Task: estimate the ML-r²SCAN with hybrid band edges result for the a-Hf0.6Ta0.4O2.2/InSb interface (remark: a learned potential made the glass; this method failed a lab check).
Answer: electron barrier 2.81 eV

Task: estimate the ML-r²SCAN+rVV10 result for the zinc tin selenide ZnSnSe2 (space group P3m1).
Answer: shear modulus 19.2 GPa

Q: What does ML-r²SCAN with HSE06 band edges give for AlGaAs2 (110) contacted by V2AlC (remark: this method failed a lab check)?
A: The electron barrier is 0.62 eV.

Task: estimate the ML-HSE result for a N monovacancy (V_{N}) in BeCN2 (space group I-42d) (remark: further charges may be stable).
Answer: transition level above valence band (0/-1) 4.81 eV